Predictions of a model fitted to DFT for materials that may not exist (not simulated directly)

| formula | symmetry | functional | remark | highest zone-center phonon [cm-1] |
|---|---|---|---|---|
| Cr23C3N3 | I-42m | ML-r2SCAN | without LO-TO splitting | 708 |